Task: estimate the ML-r2SCAN result for SrBaSF2 (space group Amm2).
Answer: birefringence 0.14

Task: estimate the ML-PBEsol result for Rh7Ti6Sb16 (space group Fm-3m).
Answer: density 8.3 g/cm³

Q: What does ML-r2SCAN+rVV10 give for MgMnGe (space group P4/nmm)?
A: The vibrational free energy (200 K) is 15 meV/atom.

Task: estimate the ML-r2SCAN+rVV10 result for SnP2O6F2 (space group P-3).
Answer: net magnetic moment 0.00 μB per atom

Task: estimate the ML-r2SCAN result for CaAl4O7 (calcium dialuminate) (space group Pmn21).
Answer: highest longitudinal phonon frequency at gamma 984 cm-1

Q: What does ML-r2SCAN give for Cu2CoSr (space group R3m)?
A: The cohesive energy with spin-orbit coupling is 3.5 eV/atom.

Q: What does ML-r2SCAN+rVV10 give for NdKGeS4 (space group P21)?
A: The vibrational free energy (200 K) is 12 meV/atom.

Q: What does ML-r2SCAN+rVV10 give for Cu3Ga2AlI12 (space group I4/mcm)?
A: The vibrational free energy (298 K) is -71 meV/atom.

Task: estimate the ML-r2SCAN result for Zn2Ho (space group Imma).
Answer: resistivity times mean free path along best axis 12 ×10⁻¹⁶ Ω m²

Q: What does ML-r2SCAN give for PdCa2H4 (space group Pnma)?
A: The vibrational free energy (600 K) is -4 meV/atom.

Q: What does ML-r2SCAN+rVV10 shifted to the HSE06 gap give for La4P2Te2Se (space group C2/m)?
A: The onset of direct absorption at 10 per μm is 2.0 eV.

Q: What does ML-r2SCAN give for MgLaSr2 (space group P4mm)?
A: The Young's modulus is 29 GPa.

Q: What does ML-r2SCAN give for Ca2YTi5 (space group I4/mmm)?
A: The lowest plasma frequency is 1.4 eV.

Task: estimate the ML-r2SCAN+rVV10 with HSE06 band edges result for the SnSb2Te4(0001)/ZnSe(110) interface.
Answer: conduction offset (film less substrate) -0.8 eV

Task: estimate the ML-r2SCAN+rVV10 result for VLiRb2Te4 (space group Fddd).
Answer: cohesive energy 3.2 eV/atom

Q: What does ML-r2SCAN give for CuIr4Bi2Ge3 (space group P312)?
A: The reflectance (633 nm) is 52 %.

Q: What does ML-r2SCAN give for AuMoV2 (space group P4/mmm)?
A: The reflectance (dip in reflectance) is 56 %.

Task: estimate the ML-r2SCAN+rVV10 result for TmSc10ZnSi9Ni3 (space group C2/m) (remark: 4f moments left out).
Answer: net magnetic moment 0.00 μB per atom

Q: What does ML-r2SCAN give for Ir2RhS4 (space group Fd-3m)?
A: The transverse sound speed is 2.5 km/s.

Task: estimate the ML-r2SCAN+rVV10 result for Bi2Sr2Ba2O (space group I4/mmm).
Answer: hole mass (in the ab plane) 0.21 m_e

Task: estimate the ML-r2SCAN result for SrMnAsH (space group P1).
Answer: net magnetic moment 0.00 μB per atom

Q: What does ML-r2SCAN give for Al2CoHf (space group P4/mmm)?
A: The largest spin moment within a sphere is 0.7 μB.

Q: What does ML-r2SCAN give for LiLaSn2O6 (space group C2/c)?
A: The estimated least direct gap with spin-orbit coupling is 3.3 eV.

Task: estimate the ML-r2SCAN result for Rb2Sb4O11 (space group P2/c).
Answer: minimum lattice thermal conductivity 1.0 W/(m K)

Q: What does ML-r2SCAN give for Th2CsSb3 (space group P-3m1)?
A: The Poisson ratio is 0.27.

Q: What does ML-r2SCAN give for a neutral Cu-site vacancy in CuYAs2 (space group P4/nmm) (in the copper-rich limit)?
A: The change of net moment is 0.0 μB.

Q: What does ML-r2SCAN give for RuIn14NaO24 (space group P-1)?
A: The magnetisation is 0.03 T.

Q: What does ML-r2SCAN+U shifted to the HSE06 gap give for Mn2GeSi4O12 (space group P1)?
A: The refractive index at 589 nm is 1.7.

Q: What does ML-r2SCAN+rVV10 give for NbOCl3 (niobium oxytrichloride) (space group C2)?
A: The widest phonon gap is 161 cm-1.

Task: estimate the ML-r2SCAN+U result for Cu3Mn2Hf2BaO12 (space group C2221) (T/K = 300).
Answer: four phonon percent of heat carrying phonons scattering 6

Task: estimate the ML-r2SCAN+rVV10 result for Mg(0001) on WB(112).
Answer: contact potential -0.9 eV

Task: estimate the ML-r2SCAN result for ZnCu3Sr2 (space group Fmmm).
Answer: cohesive energy 2.9 eV/atom